Q: What does ML-r2SCAN shifted to the HSE06 gap give for Rb2PbCr2O8 [R-3m]?
A: The Abbe number is 16.0.

Q: What does ML-r²SCAN give for Ga4Cu6MgS10 [P-1]?
A: The elastic constant C33 is 131 GPa.